Estimated by a model fitted to DFT

ML-predicted r²SCAN+rVV10 gives hexagonal WC(10-10)/tetragonal Nb5Se4(100) a W_sep of 1.27 J/m^2.

ML-predicted r²SCAN+rVV10 gives hexagonal TiB2(0001)/hexagonal BaAg5(0001) a W_sep of 3.29 J/m^2.

ML-predicted r²SCAN+rVV10 predicts that cubic YB6(110)/tetragonal ZrAl3(001) has a W_sep of 2.71 J/m^2.

ML-predicted r²SCAN+rVV10 predicts that P63/mmc WB2(0001) on P6/mmm LaCu2(10-11) has a W_sep of 3.25 J/m^2.